Surrogate-model predictions

ML-estimated HSE06 gives Li on B's site next to interstitial Li in BN [F-43m] (remark: shallow levels aren't counted) a +1/0 ionization level above the VBM of 0.34 eV.
estimated HSE06 predicts that the B_In-V_In complex in cubic InP [F-43m] has a binding energy for all-neutral constituents of 0.16 eV.
ML-predicted HSE06 gives a nearest-neighbor pair of a Cu_i interstitial and Mo at a Ga site in monoclinic Ga2O3 a neutral binding energy of 0.29 eV.
ML-predicted HSE06 predicts that Cl on O's site next to Sc on Y's site in bixbyite Y2O3 (remark: shallow levels aren't counted) has a E(+2/+1) − E_VBM of 0.37 eV.